Properties predicted by machine learning

1. I41/amd Sn(110) on a C2/c Y2SiO5(20-1) substrate: ML-r2SCAN+rVV10 with HSE06 band edges (remark: this method failed a lab check) n-type barrier height 2.5 eV
2. LuBiGaAlO6 (P21, monoclinic): ML-r²SCAN r2SCAN high-frequency relative permittivity 4.9
3. RhSb2(100) surface (P21/c, monoclinic), from the bulk band edges: ML-HSE06 VBM depth below vacuum 4.8 eV
4. bilayer SnAsS3: ML-r2SCAN+rVV10 (remark: this method failed a lab check) work of separation W_sep 0.29 J m-2
5. Cu(001) on Y-ended YB2(0001) (aluminium diboride structure): ML-r2SCAN+rVV10 (remark: this method failed a lab check) W_sep 3.2 J m-2
6. Pd2HfSn (Fm-3m, cubic), hafnium–palladium anti-site defect pair, charge: 0: ML-r²SCAN site-exchange energy for two neighboring atoms 1.8 eV
7. K5Sr7Ga3Te14(10-2) surface (P1, triclinic), from the bulk band edges: ML-r2SCAN+rVV10 VBM depth below vacuum 4.6 eV
8. cubic double perovskite Ba2CaMoO6, at 300 K: ML-r²SCAN isotope-pure lattice thermal conductivity (LTC) 2.8 W m-1 K-1
9. monolayer α-In2Se3 (octahedral In down) on Pb(111): ML-r2SCAN+rVV10 ideal work of separation (unrelaxed) 0.5 J m-2
10. CuP2O6 (P-31m, trigonal), at 300 K: ML-r²SCAN isotope-pure lattice thermal conductivity (LTC) 13 W m-1 K-1
11. La2CdTiO6 (R-3m, rhombohedral): ML-r2SCAN+U (remark: without LO-TO splitting) top zone-centre optical mode 720 cm-1
12. Y6In3O2(001) surface (I4/mmm, tetragonal): ML-r2SCAN+rVV10 surface formation energy 0.8 J m-2